Estimated by a model fitted to DFT

rutile GeO2 [P42/mnm], Ba on Ge's site next to a vacancy of O
functional: estimated HSE
remark: shallow levels aren't counted
transition level below conduction band (0/-2): 0.17 eV